Surrogate-model predictions

* BaZrO$_3$(100) (Pm$\bar{3}$m)/Cu$_2$CdGeSe$_4$(001) (I$\bar{4}$2m) interface: ML-predicted r²SCAN+rVV10 separation work 0.8 J m⁻²
* Au(110) (Fm$\bar{3}$m)/Cu$_3$NbSe$_4$(110) (P$\bar{4}$3m) interface: ML-predicted r²SCAN+rVV10 (remark: this method failed a lab check: work of separation) separation work 1.1 J m⁻²
* Immm RbO(011) on Fm-3m K2Se(111): ML-predicted r²SCAN+rVV10 separation work 0.4 J m⁻²
* GeTe(11$\bar{2}$0) (R3m)/BeS(110) (F$\bar{4}$3m) interface: ML-predicted r²SCAN+rVV10 separation work 0.3 J m⁻²
* ZnSiAs$_2$(110) (I$\bar{4}$2d)/LaGaO$_3$(100) (Pnma) interface: ML-predicted r²SCAN+rVV10 separation work 1.5 J m⁻²
* P4/mmm NbIr(101) on P41212 SiO2(100): ML-predicted r²SCAN+rVV10 (remark: this method failed a lab check: work of separation) separation work 2.9 J m⁻²
* Pmn21 Te2SO7(010) on P212121 BaGeO3(001): ML-predicted r²SCAN+rVV10 separation work 0.2 J m⁻²
* Nb(110) (Im$\bar{3}$m)/TbAs(100) (Fm$\bar{3}$m) interface: ML-predicted r²SCAN+rVV10 separation work 2.5 J m⁻²
* ThTe(111) (Pm$\bar{3}$m)/NbSe$_2$(0001) (P6$_3$/mmc) interface: ML-predicted r²SCAN+rVV10 separation work 2.2 J m⁻²
* P63/mmc Sr(0001) on Pm-3m RbCaF3(100): ML-predicted r²SCAN+rVV10 (remark: this method failed a lab check: work of separation) separation work 0.3 J m⁻²
* MgPd(111) (Pm$\bar{3}$m)/PbTi$_3$O$_7$(100) (P2$_1$/m) interface: ML-predicted r²SCAN+rVV10 (remark: this method failed a lab check: work of separation) separation work 1.5 J m⁻²
* MoP(10$\bar{1}$0) (P$\bar{6}$m2)/PdSb$_2$(111) (Pa$\bar{3}$) interface: ML-predicted r²SCAN+rVV10 separation work 2.1 J m⁻²
* Pm-3m HfRu(100) on P-3m1 MgBr2(0001): ML-predicted r²SCAN+rVV10 (remark: this method failed a lab check: work of separation) separation work 0.7 J m⁻²
* Ca(111) (Fm$\bar{3}$m)/Na$_4$OI$_2$(001) (I4/mmm) interface: ML-predicted r²SCAN+rVV10 (remark: this method failed a lab check: work of separation) separation work 0.2 J m⁻²
* Ta$_2$B(211) (I4/mcm)/TaIrTe$_4$(001) (Pmn2$_1$) interface: ML-predicted r²SCAN+rVV10 separation work 1.4 J m⁻²
* CdGeAs$_2$(100) (I$\bar{4}$2d)/AgInSe$_2$(103) (I$\bar{4}$2d) interface: ML-predicted r²SCAN+rVV10 separation work 0.8 J m⁻²
* BaPd(111) (Cmcm)/Ru$_5$Si$_3$(100) (Pbam) interface: ML-predicted r²SCAN+rVV10 separation work 2.5 J m⁻²
* AlSb(110) (F$\bar{4}$3m)/LaAsTe(101) (Pnma) interface: ML-predicted r²SCAN+rVV10 separation work 0.4 J m⁻²
* LaSe(100) (Fm$\bar{3}$m)/Na$_2$PtO$_2$(010) (Immm) interface: ML-predicted r²SCAN+rVV10 (remark: this method failed a lab check: work of separation) separation work 1.1 J m⁻²
* R-3m RbPrSe2(10-11) on Fm-3m AgBr(100): ML-predicted r²SCAN+rVV10 separation work 0.5 J m⁻²
* P21/m TiS3(001) on R-3m NaInSe2(10-14): ML-predicted r²SCAN+rVV10 separation work 0.3 J m⁻²
* Cmcm TiSi2(010) on Fm-3m VN(100): ML-predicted r²SCAN+rVV10 separation work 2.5 J m⁻²
* VRh$_3$(100) (Pm$\bar{3}$m)/TiC(100) (Fm$\bar{3}$m) interface: ML-predicted r²SCAN+rVV10 separation work 4.1 J m⁻²
* Zr$_3$Te(110) (I$\bar{4}$)/Cu$_3$Al(021) (Pmmn) interface: ML-predicted r²SCAN+rVV10 separation work 3.3 J m⁻²